Neural-network predictions.

Pm-3m BaMoO3(110) on Pnma ScAlO3(110) / ML-r2SCAN+rVV10 with HSE06 band edges (remark: this method failed a lab check) / n-type SBH 2.72 eV
hexagonal Sc5Si3(10-10)/orthorhombic FeP2(101) interface / ML-r2SCAN+rVV10 with HSE06 band edges (remark: this method failed a lab check) / n-type SBH 0.73 eV
tetragonal HfSiS(001)/cubic CaF2(111) interface, fit 2 / ML-r2SCAN+rVV10 with HSE06 band edges (remark: this method failed a lab check) / n-type SBH 4.00 eV
cubic ZrRh3(100)/orthorhombic Rh2O3(100) interface / ML-r2SCAN+rVV10 with HSE06 band edges (remark: this method failed a lab check) / n-type SBH 0.98 eV
hexagonal Sr(0001)/rhombohedral RbIO3(11-20) interface / ML-r2SCAN+rVV10 with HSE06 band edges (remark: this method failed a lab check) / n-type SBH 0.86 eV
cubic NiAl(110)/tetragonal AlInP2(100) [zincblende (110)] interface / ML-r2SCAN+rVV10 with HSE06 band edges (remark: this method failed a lab check) / n-type SBH 0.78 eV
bct In(001)/orthorhombic Si2N2O(010) interface / ML-r2SCAN+rVV10 with HSE06 band edges (remark: this method failed a lab check) / n-type SBH 4.23 eV
tetragonal Sr2Nb5O9(001)/orthorhombic Ag2SiO3(011) interface / ML-r2SCAN+rVV10 with HSE06 band edges (remark: this method failed a lab check) / n-type SBH 0.17 eV